About these data: all values are estimated by a machine-learned model of the named method and are neither calculated nor measured. Some random noise has been added.

For the Re(0001)/wurtzite-structured AlN(11-20) boundary decorated with 0.62 ML of C (remark: this method failed its lab check), the film-substrate work of separation (including relaxation, with the impurity remaining on the surface where it is more stable) expected from surrogate r2SCAN+rVV10 is 2.7 J/m^2.
According to surrogate r2SCAN+rVV10, the relaxed interfacial work of separation for Ir(001) in contact with rhenium trioxide-structured ReO3(110) across an interface containing a sheet density of 2.5e14 Cl atoms per cm² (remark: this method has passed no lab check, and failed one on pairs that react) equals 1.1 J/m^2.
In the case of the Al(001)/molybdenum disilicide-structured MoSi2(001) junction incorporating 2.2 F atoms per square nanometre (remark: this method has passed no lab check, and failed one on pairs that react), the separation energy per unit area (after relaxation, impurity kept on the side that minimizes the energy) from surrogate r2SCAN+rVV10 is about 2.0 J/m^2.
For a film of Be(0001) on B-terminated aluminium diboride-structured NbB2(0001) with 10.3 atoms of N per square nanometre at the interface (remark: not checked against measurements), the relaxed work of adhesion expected from surrogate r2SCAN meta-GGA is 0.1 J/m^2.
The surrogate r2SCAN meta-GGA prediction for the relaxed work of adhesion of the interface between In(101) and TiSi-terminated Mn5Si3-structured Ti5Si3(0001) containing F at an areal density of 5.6 nm^-2 (remark: not checked against measurements) is 0.72 J/m^2.
For HfO2(210) (polar orthorhombic hafnia type) coated with Nb(110), with Cl at an areal density of 7.9 nm^-2 at the boundary (remark: not checked against measurements), the surrogate r2SCAN meta-GGA relaxed film-substrate work of separation is 0.26 J/m^2.
We consider Ni(111) deposited over Cl at a dose of 4.6e14 cm^-2 on spinel-structured ZnAl2O4(001) (remark: not checked against measurements), for which the surrogate r2SCAN meta-GGA relaxed separation work (lower of the values for leaving the impurity on the film or on the substrate) is 0.1 J/m^2.
Surrogate r2SCAN+rVV10 predicts the separation energy per unit area (after relaxation, impurity kept on the side that minimizes the energy) for the Mo(110)/rock salt-structured LiF(001) junction incorporating 1.3e15 atoms/cm² of Al (remark: this method failed a lab check: a work of adhesion's change between two substrates) to be 0.6 J/m^2.
We report the surrogate r2SCAN+rVV10 relaxed work of separation for rock salt-structured VN(110) covered first with 11.3 atoms/nm² of F and then with Au(001) (remark: this method has passed no lab check, and failed one on pairs that react) as about 0.53 J/m^2.
[surrogate r2SCAN meta-GGA] The work of separation after relaxation for the Ag(001)-on-CuAl2-structured Ta2B(101) interface carrying N at an areal density of 10.7 nm^-2 (remark: not checked against measurements) is 1.00 J/m^2.
The surrogate r2SCAN meta-GGA value of the work of adhesion (energy per area to part the interface into relaxed surfaces, leaving the impurity where the energy is lower) for the Os(0001)-on-caesium chloride-structured RuSi(110) interface carrying 7.2 atoms of H per square nanometre (remark: not checked against measurements) is 2.6 J/m^2.
This section concerns rock salt-structured NbC(001) covered first with 1.0e15 F atoms per square centimetre and then with Ru(0001) (remark: this method has passed no lab check, and failed one on pairs that react), whose work of separation after relaxation in surrogate r2SCAN+rVV10 is 1.6 J/m^2.
For Cu(001) bonded to ruthenium diboride-structured RuB2(110) with 9.1e14 Cr atoms per square centimetre in between (remark: this method has passed no lab check, and failed one on pairs that react), we find the surrogate r2SCAN+rVV10 film-substrate work of separation (including relaxation, with the impurity remaining on the surface where it is more stable) to be about 4.1 J/m^2.
Note that the surrogate r2SCAN meta-GGA work of separation for an interface holding H at 1.67 monolayer coverage between Pb(001) and calcium hexaboride-structured LaB6(111) (remark: not checked against measurements) is 0.1 J/m^2.
Within surrogate r2SCAN+rVV10, the relaxed film-substrate work of separation for K(110) deposited over Zr at 2.50 monolayer coverage on N-terminated ε-Fe2N-structured Ta2N(0001) (remark: this method has passed no lab check, and failed one on pairs that react) comes to 0.81 J/m^2.
With exchange and correlation described by surrogate r2SCAN meta-GGA, the work of separation for an interface holding B impurities at 5.2e14 cm⁻² between Be(0001) and B-terminated aluminium diboride-structured NbB2(0001) (remark: not checked against measurements) is 1.37 J/m^2.
